Machine-learning estimates, not calculations

{"formula": "α-Al2O3", "sg": "R-3c", "case": "Zr on Al's site next to interstitial Cr", "xc": "surrogate HSE06", "E_b (isolated defects minus complex) for Zr_Al^{+} + Cr_i^{2+} → (Zr_Al–Cr_i)^{3+} [eV]": -0.65}
{"formula": "cubic In2O3", "case": "Ge-for-In substitution neighboring a Ni-for-In substitution", "xc": "surrogate HSE06", "E_b (isolated defects minus complex) for Ge_In^{+} + Ni_In^{-} → (Ge_In–Ni_In)^{0} [eV]": 0.39}
{"formula": "o-HfO2", "sg": "Pca21", "case": "K-for-Hf substitution neighboring a Lu-for-Hf substitution", "xc": "ML-predicted HSE06", "remark": "shallow levels aren't counted", "(0/-) acceptor level above the valence band [eV]": 1.14}
{"formula": "α-CaF2", "case": "B-for-Ca substitution neighboring a Sb-for-Ca substitution", "xc": "ML-predicted HSE06", "remark": "shallow levels aren't counted", "(2+/0) transition level above the valence band [eV]": 5.86}
{"formula": "Si", "case": "Te on a lattice site neighboring the Co interstitial", "xc": "ML-predicted HSE06", "E_b (isolated defects minus complex) for Te_Si^{0} + Co_i^{+} → (Te_Si–Co_i)^{+} [eV]": 0.45}
{"formula": "cubic O3Y2", "case": "Li-for-Y substitution neighboring a Nb-for-Y substitution", "xc": "estimated HSE06", "E_b (isolated defects minus complex) for Li_Y^{0} + Nb_Y^{2+} → (Li_Y–Nb_Y)^{2+} [eV]": 0.62}
{"formula": "ZnSe (zinc selenide)", "case": "vacancy-mediated Zr diffusion on the Zn sublattice, neutral charge state", "xc": "ML-predicted r²SCAN", "migration barrier [eV]": 1.58}
{"formula": "beta-N4Si3", "sg": "P63/m", "case": "Ti-for-Si substitution neighboring a Ti-for-Si substitution", "xc": "estimated HSE06", "remark": "shallow levels aren't counted", "(-/2-) double acceptor level above the valence band [eV]": 4.19}
{"formula": "cubic diamond (C)", "case": "Co interstitial neighboring the F interstitial", "xc": "surrogate HSE06", "remark": "shallow levels aren't counted", "(0/-) acceptor level above the valence band [eV]": 4.88}
{"formula": "2H-WSe2", "sg": "P63/mmc", "case": "Ti on W's site next to W on Se's site", "xc": "ML-predicted HSE06", "E_b (isolated defects minus complex) for Ti_W^{0} + W_Se^{0} → (Ti_W–W_Se)^{0} [eV]": 0.12}
{"formula": "MgO (magnesium oxide)", "case": "Mg monovacancy neighboring a Mg monovacancy", "xc": "ML-estimated HSE06", "remark": "shallow levels aren't counted", "(+/0) donor level above the valence band [eV]": 0.08}
{"formula": "beta-Ga2O3", "sg": "C2/m", "case": "Al-for-Ga substitution neighboring a Sr-for-Ga substitution", "xc": "estimated HSE06", "E_b (isolated defects minus complex) for Al_Ga^{0} + Sr_Ga^{-} → (Al_Ga–Sr_Ga)^{-} [eV]": 0.06}
{"formula": "cubic SZn", "case": "Re-for-Zn substitution neighboring the Cu interstitial", "xc": "estimated HSE06", "E_b (isolated defects minus complex) for E_F = E_v + E_g/2 [eV]": -0.14}
{"formula": "O4SiZr", "sg": "I41/amd", "case": "vacancy-mediated Cl diffusion on the O sublattice, zircon-type, 1+ charge state", "xc": "ML-HSE06", "migration barrier [eV]": 4.27}
{"formula": "anatase TiO2", "sg": "I41/amd", "case": "Mg on Ti's site next to Zr on Ti's site", "xc": "ML-estimated HSE06", "remark": "shallow levels aren't counted", "(2+/+) double donor level above the valence band [eV]": 0.54}
{"formula": "InGaZnO4 (indium gallium zinc oxide)", "sg": "P2/m", "case": "Hf-for-Ga substitution neighboring a Sb-for-Zn substitution, chemically ordered alloy", "xc": "ML-estimated HSE06", "E_b (isolated defects minus complex) for n-type limit, E_F = E_c [eV]": -0.15}
{"formula": "monoclinic O2Zr", "case": "Mg-for-Zr substitution neighboring a Zr monovacancy", "xc": "estimated HSE06", "remark": "shallow levels aren't counted", "(4-/6-) transition level above the valence band [eV]": 2.62}
{"formula": "AlAs (aluminum arsenide)", "case": "Sn-for-Al substitution neighboring the O interstitial", "xc": "ML-predicted HSE06", "E_b (isolated defects minus complex) for Sn_Al^{+} + O_i^{0} → (Sn_Al–O_i)^{+} [eV]": 0}
{"formula": "GaP (gallium phosphide)", "case": "N-for-P substitution neighboring a Se-for-P substitution", "xc": "ML-predicted HSE06", "E_b (isolated defects minus complex) for N_P^{0} + Se_P^{+} → (N_P–Se_P)^{+} [eV]": 0.04}
{"formula": "wurtzite AlN", "sg": "P63mc", "case": "Ga on Al's site next to interstitial H", "xc": "surrogate HSE06", "remark": "shallow levels aren't counted", "(+/-) transition level above the valence band [eV]": 3.28}
{"formula": "HfZrO4", "sg": "Pc", "case": "S on O's site next to interstitial Li, an ordered alloy", "xc": "surrogate HSE06", "remark": "shallow levels aren't counted", "(+/-) transition level above the valence band [eV]": 5.1}
{"formula": "CSi", "sg": "P63mc", "case": "interstitial Mn (Mn_i) diffusion, 4H, 1+ charge state", "xc": "ML-HSE06", "migration barrier [eV]": 3.44}
{"formula": "low quartz (O2Si)", "case": "Li-for-Si substitution neighboring the N interstitial", "xc": "ML-HSE06", "E_b (isolated defects minus complex) for E_F = E_v + E_g/2 [eV]": 3.64}
{"formula": "ZnO (zinc oxide)", "case": "Be-for-Zn substitution neighboring a P-for-Zn substitution", "xc": "surrogate HSE06", "E_b (isolated defects minus complex) for Be_Zn^{0} + P_Zn^{+} → (Be_Zn–P_Zn)^{+} [eV]": 0.26}